Calculated results with some random noise added

β-Si3N4, P on Si's site next to Ti on Si's site | approximate HSE06 (remark: some electrons of P_Si–Ti_Si(-3) may be the host's own) | E_C − ε(-2/-3): -0.09 eV
zircon-type ZrSiO₄ [No. 141], interstitial vanadium diffusion, doubly positive, unpaired electrons: 3 | approximate DFT (r2SCAN) | migration barrier along [0 0 1]: 0.85 eV
polar orthorhombic HfO2, N_O-Y_Hf pair | approximate HSE06 | binding energy for N_O(+2) + Y_Hf(-1) → N_O–Y_Hf(+1): 0.21 eV
4H-SiC, P_Si substitution paired with scandium in place of one silicon atom | approximate HSE06 | charge-conserving binding energy for P_Si(+1) + Sc_Si(-1) → P_Si–Sc_Si(0): 0.82 eV